* Nb (110)/W-terminated WC (0001) (tungsten carbide structure): ML-r2SCAN+rVV10 (remark: this method failed a lab check) interfacial cleavage energy 5.22 J/m²
* ScMg<sub>3</sub>In<sub>4</sub> (I4/mmm): ML-r2SCAN meta-GGA shear modulus G 23.8 GPa